Estimates for ideal, clean interfaces

## cubic Ti2C(100)/bcc Cs(110)
estimated r²SCAN+rVV10 results
work per unit area to separate the interface into two free surfaces: 0.58 J/m2

## F-43m BN(110) on P2/c ScNbO4(110)
estimated r²SCAN+rVV10 results
work per unit area to separate the interface into two free surfaces: 1.92 J/m2

## Cmcm ScGe2(021) on Pm-3m LaPd3(110)
estimated r²SCAN+rVV10 results
work per unit area to separate the interface into two free surfaces: 3.05 J/m2

## cubic BaMoO3(110)/orthorhombic Sr2SnS4(100)
estimated r²SCAN+rVV10 results
remark: this method failed a lab check: work of separation
work per unit area to separate the interface into two free surfaces: 1.02 J/m2

## cubic Pd3Sn(110)/fcc Pt(100)
estimated r²SCAN+rVV10 results
work per unit area to separate the interface into two free surfaces: 3.65 J/m2

## AgMg(110) on a Ti-terminated Ti2SnC(0001) (211 MAX type) substrate
estimated r²SCAN+rVV10 results
remark: this method has passed no lab check, and failed one on pairs that react
reversible work per unit area to separate the interface into two free surfaces: 2.95 J/m2

## P4/nmm ZrSiS(001) on I4/m Nb4N5(001)
estimated r²SCAN+rVV10 results
work per unit area to separate the interface into two free surfaces: 1.12 J/m2

## Pt3Sn(111) on a W2C(101) (ζ-Fe2N type) substrate
estimated r²SCAN+rVV10 results
remark: this method has passed no lab check, and failed one on pairs that react
reversible work per unit area to separate the interface into two free surfaces: 3.71 J/m2